Machine-learning estimates, not calculations

ZnTe (space group F-43m), V_Te-V_Zn pair by ML-estimated HSE06 => E_B (neutral) 3.09 eV
c-BN, As in place of one B atom paired with interstitial H by estimated HSE06 => binding energy (positive if they attract) (As_B(0) + H_i(+1) → As_B–H_i(+1)) 2.97 eV
4H-SiC, substitutional B on the C site in the first coordination shell of one Li atom in an interstitial position by ML-predicted HSE06 => binding energy with the Fermi level at mid-gap 1.03 eV
In0.5Ga0.5As, with In and Ga in alternate (001) planes (the real alloy is mostly random), Ag_In-C_Ga pair by ML-predicted HSE06 => pair binding energy at total charge 0 0.52 eV
monoclinic ZrO2 (space group P21/c), Cu interstitial beside C on the O site by ML-predicted HSE06 => pair binding energy for a Fermi level at the host's own trapped hole's level -2.75 eV
zinc-blende GaAs, nearest-neighbour pair of Ga occupying one As site and the Nb_Ga substitutional defect by ML-estimated HSE06 => pair binding energy (Ga_As(-2) + Nb_Ga(+1) → Ga_As–Nb_Ga(-1)) 1.19 eV
bixbyite Y2O3, Mg replacing an Y atom paired with N replacing an O atom by ML-estimated HSE06 => binding energy (positive if they attract) (Mg_Y(0) + N_O(+4) → Mg_Y–N_O(+4)) 1.93 eV
monoclinic HfO2, complex of Lu in place of one Hf atom and interstitial N by ML-HSE06 => charge-conserving binding energy for Lu_Hf(-1) + N_i(-3) → Lu_Hf–N_i(-4) -0.39 eV
bixbyite In2O3, Zn atom occupying an In site beside a Be atom occupying an In site by surrogate HSE06 => energy released by the reaction Be_In(0) + Zn_In(-1) → Be_In–Zn_In(-1) 0.3 eV
theta-Al2O3, nearest-neighbour pair of Br at a site normally held by O and Hf on the Al sublattice by estimated HSE06 => energy lowering upon pairing, Br_O(+1) + Hf_Al(-1) → Br_O–Hf_Al(0) 1.42 eV
zincite (ZnO), Ta on Zn's site next to a vacancy of Zn by ML-estimated HSE06 => complex binding energy, Ta_Zn(+3) + v_Zn(-2) → Ta_Zn–v_Zn(+1) 3.2 eV
α-quartz SiO2, Cd on Si's site next to Zr on Si's site by ML-predicted HSE06 => binding energy associated with Cd_Si(-1) + Zr_Si(0) → Cd_Si–Zr_Si(-1) 0.32 eV
monoclinic Ga2O3, one Zr atom in place of a host Ga atom with substitutional Na on the Ga site as its nearest neighbour by ML-predicted HSE06 => Fermi-level-dependent binding energy at mid-gap 1.02 eV
zinc-blende ZnS, F atom at an interstitial site beside Sn replacing a Zn atom by ML-HSE06 => binding energy (positive if they attract) (Sn_Zn(+2) + F_i(-1) → Sn_Zn–F_i(+1)) 1.18 eV
Hf0.5Zr0.5O2 in hafnia's polar orthorhombic form, with Hf and Zr in alternate (001) planes, S substituting for O beside Ag substituting for Zr by ML-estimated HSE06 => energy lowering upon pairing, Ag_Zr(-1) + S_O(+2) → Ag_Zr–S_O(+1) 3.6 eV
hafnon, HfSiO4, Mo on Hf's site next to W on Si's site by ML-predicted HSE06 => binding energy (positive if they attract) (Fermi level at the valence band's top) -1.37 eV